At the ML-r2SCAN+rVV10 level, LiMgGa4S7 (space group Fddd, no. 70) shows a cv at 298 K of 0.54 J g⁻¹ K⁻¹. At the ML-r2SCAN+U level, LaCo7As2O13 (space group P1, no. 1) shows a cv at 298 K of 0.49 J g⁻¹ K⁻¹. At the ML-r2SCAN level, LiGe2N3 (space group Cmc21) shows a cv at 298 K of 0.52 J g⁻¹ K⁻¹. According to ML-r2SCAN, K3Cu(CO)4 (space group P-43m, no. 215) has a cv at 298 K of 0.76 J g⁻¹ K⁻¹. According to ML-r2SCAN, La8Cu3H2Rh3O20 (space group R-3, no. 148) has a cv at 298 K of 0.37 J g⁻¹ K⁻¹. According to ML-r2SCAN, Ba3PbF10 (space group Cmcm, no. 63) has a cv at 298 K of 0.39 J g⁻¹ K⁻¹. According to ML-r2SCAN, Cd8Bi2PdO10 (space group C2/m, no. 12) has a cv at 298 K of 0.29 J g⁻¹ K⁻¹. According to ML-r2SCAN, ordered CdTlAs0.5P1.5 (space group C2, no. 5) has a cv at 298 K of 0.23 J g⁻¹ K⁻¹.